Surrogate-model predictions

We ran ML-predicted r²SCAN on Fe migration by the interstitial mechanism in GeO2 (space group P3121) (α-quartz, charge +1) and found that its migration barrier is 0.21 eV.
When a nearest-neighbor Ga<sub>Mo</sub>–V<sub>Mo</sub> pair in 2H-moly disulfide (space group P6<sub>3</sub>/mmc) is calculated with ML-HSE (remark: shallow levels aren't counted), the (2-/-) level relative to the valence band maximum is 0.58 eV.
When In on Si's site next to a vacancy of Si in zinc-blende SiGe (space group F-43m) (an ordered alloy) is calculated with surrogate HSE, the binding energy E<sub>b</sub> (In<sub>Si</sub><sup>-</sup> + V<sub>Si</sub><sup>+</sup> + h⁺ ⇌ (In<sub>Si</sub>–V<sub>Si</sub>)<sup>+</sup>, isolated defects minus complex) is 0.66 eV.
We ran surrogate HSE on a nearest-neighbor P<sub>Ga</sub>–V<sub>O</sub> pair in β-gallium sesquioxide (space group C2/m) and found that its binding energy E<sub>b</sub> (P<sub>Ga</sub><sup>2+</sup> + V<sub>O</sub><sup>0</sup> ⇌ (P<sub>Ga</sub>–V<sub>O</sub>)<sup>2+</sup>, isolated defects minus complex) is 0.01 eV.
We ran estimated HSE on In on Si's site next to interstitial vanadium (V, which isn't a vacancy) in diamond cubic Si (space group Fd-3m) and found that its binding energy E<sub>b</sub> (In<sub>Si</sub><sup>-</sup> + vanadium<sub>i</sub><sup>2+</sup> ⇌ (In<sub>Si</sub>–vanadium<sub>i</sub>)<sup>+</sup>, isolated defects minus complex) is 1.12 eV.
When a nearest-neighbor H<sub>i</sub>–K<sub>i</sub> pair in cubic diindium trioxide is calculated with ML-estimated HSE, the binding energy E<sub>b</sub> (H<sub>i</sub><sup>+</sup> + K<sub>i</sub><sup>+</sup> ⇌ (H<sub>i</sub>–K<sub>i</sub>)<sup>2+</sup>, isolated defects minus complex) is -0.19 eV.
We ran surrogate HSE on a nearest-neighbor Ta<sub>Ga</sub>–Y<sub>Ga</sub> pair in hexagonal gallium mononitride and found that its binding energy E<sub>b</sub> (Ta<sub>Ga</sub><sup>+</sup> + Y<sub>Ga</sub><sup>0</sup> ⇌ (Ta<sub>Ga</sub>–Y<sub>Ga</sub>)<sup>+</sup>, isolated defects minus complex) is 0.24 eV.
When Si migration by the interstitial mechanism in HfO2 (space group Pca21) (polar orthorhombic, charge -2) is calculated with ML-estimated r²SCAN, the migration barrier is 1.02 eV.
We ran estimated r²SCAN on V<sub>Sn</sub>-mediated Mn<sub>Sn</sub> diffusion in rutile tin(IV) oxide (charge state -1) and found that its migration barrier is 3.35 eV.
We ran ML-predicted HSE on a nearest-neighbor Al<sub>Si</sub>–N<sub>Si</sub> pair in 4H-carborundum (remark: shallow levels aren't counted) and found that its (-/0) level's depth below the conduction band minimum is 0.74 eV.
When C on Al's site next to S on O's site in theta-Al2O3 (space group C2/m) is calculated with ML-predicted HSE (remark: shallow levels aren't counted), the (3+/4+) level relative to the valence band maximum is 0.06 eV.
We ran ML-HSE on a nearest-neighbor Si<sub>La</sub>–Na<sub>i</sub> pair in A-type lanthanum sesquioxide (remark: shallow levels aren't counted) and found that its (0/2+) level relative to the valence band maximum is 4.54 eV.
When a nearest-neighbor Cu<sub>Zr</sub>–Ga<sub>Zr</sub> pair in monoclinic zirconium(IV) oxide (space group P2<sub>1</sub>/c) is calculated with surrogate HSE, the binding energy E<sub>b</sub> (neutral pair from neutral constituents, isolated defects minus complex) is 1.16 eV.
When interstitial K paired with interstitial vanadium in zinc-blende indium monophosphide is calculated with ML-estimated HSE, the binding energy E<sub>b</sub> (K<sub>i</sub><sup>+</sup> + vanadium<sub>i</sub><sup>+</sup> ⇌ (K<sub>i</sub>–vanadium<sub>i</sub>)<sup>2+</sup>, isolated defects minus complex) is -0.08 eV.
We ran estimated HSE on a nearest-neighbor Sc<sub>Ti</sub>–Cl<sub>i</sub> pair in anatase titanium(IV) oxide (space group I4<sub>1</sub>/amd) (remark: shallow levels aren't counted) and found that its (-/0) level relative to the valence band maximum is 2.79 eV.
We ran ML-HSE on a nearest-neighbor S<sub>N</sub>–Fe<sub>i</sub> pair in hexagonal boron nitride and found that its binding energy E<sub>b</sub> (Fermi level in the middle of the gap, isolated defects minus complex) is -0.35 eV.
When V<sub>Sc</sub>-mediated Nb<sub>Sc</sub> diffusion in bixbyite scandium sesquioxide (charge state -1) is calculated with estimated r²SCAN, the migration barrier is 3.34 eV.
When a nearest-neighbor V<sub>Be</sub>–K<sub>i</sub> pair in wurtzite beryllium monoxide is calculated with ML-predicted HSE (remark: shallow levels aren't counted), the (0/+) level's depth below the conduction band minimum is 8.45 eV.
We ran ML-estimated r²SCAN on Sn migration by the interstitial mechanism in AlAs (space group F-43m) (zinc-blende, charge -2) and found that its migration barrier is 1.32 eV.
When Nb migration by the vacancy mechanism in ZnO (space group P63mc) (wurtzite, on Zn's site, paired with a vacancy of Zn, charge -1) is calculated with ML-predicted r²SCAN, the migration barrier is 1.52 eV.
When V<sub>Mg</sub>-mediated Ge<sub>Mg</sub> diffusion in rock-salt magnesium monoxide (charge state -2) is calculated with surrogate HSE, the migration barrier is 2.21 eV.
When a nearest-neighbor Re<sub>Al</sub>–Cl<sub>i</sub> pair in 2H-aluminium nitride is calculated with surrogate HSE (remark: shallow levels aren't counted), the (+/2+) level relative to the valence band maximum is 1.98 eV.
When a nearest-neighbor As<sub>O</sub>–P<sub>La</sub> pair in rhombohedral lanthanum aluminium oxide is calculated with ML-estimated HSE, the binding energy E<sub>b</sub> (As<sub>O</sub><sup>-</sup> + P<sub>La</sub><sup>0</sup> ⇌ (As<sub>O</sub>–P<sub>La</sub>)<sup>-</sup>, isolated defects minus complex) is 1.7 eV.
When a nearest-neighbor Se<sub>F</sub>–Ni<sub>i</sub> pair in calcium difluoride (space group Fm-3m) is calculated with ML-estimated HSE (remark: shallow levels aren't counted), the (2-/-) level's depth below the conduction band minimum is 0.13 eV.
When interstitial P (P<sub>i</sub>) diffusion in zinc-blende cadmium(II) telluride (charge state -1) is calculated with surrogate r²SCAN, the migration barrier is 0.71 eV.
When a nearest-neighbor As<sub>C</sub>–Sb<sub>C</sub> pair in cubic diamond (carbon) is calculated with ML-HSE, the binding energy E<sub>b</sub> (Fermi level at the valence band maximum, isolated defects minus complex) is -3.7 eV.
We ran ML-predicted r²SCAN on interstitial P (P<sub>i</sub>) diffusion in ordered ferroelectric Hf<sub>0.5</sub>Zr<sub>0.5</sub>O<sub>2</sub> (charge state +3) and found that its migration barrier is 1.42 eV.
We ran ML-HSE on Sb migration by the interstitial mechanism in ZrSiO4 (space group I41/amd) (zircon-type, charge +5) and found that its migration barrier is 2.03 eV.
When a nearest-neighbor W<sub>Y</sub>–Zr<sub>Y</sub> pair in C-type yttrium sesquioxide is calculated with estimated HSE, the binding energy E<sub>b</sub> (W<sub>Y</sub><sup>0</sup> + Zr<sub>Y</sub><sup>0</sup> ⇌ (W<sub>Y</sub>–Zr<sub>Y</sub>)<sup>0</sup>, isolated defects minus complex) is 0.57 eV.
We ran surrogate r²SCAN on V<sub>S</sub>-mediated F<sub>S</sub> diffusion in zinc-blende ZnS (charge state +1) and found that its migration barrier is 2.5 eV.
When Zn on Si's site next to interstitial H in α-quartz SiO2 (space group P3221) is calculated with ML-predicted HSE, the binding energy E<sub>b</sub> (Zn<sub>Si</sub><sup>-</sup> + H<sub>i</sub><sup>+</sup> ⇌ (Zn<sub>Si</sub>–H<sub>i</sub>)<sup>0</sup>, isolated defects minus complex) is 2.26 eV.
When a nearest-neighbor B<sub>Hf</sub>–C<sub>Si</sub> pair in hafnon (hafnium(IV) silicate) is calculated with surrogate HSE (remark: shallow levels aren't counted), the (-/0) level relative to the valence band maximum is 1.8 eV.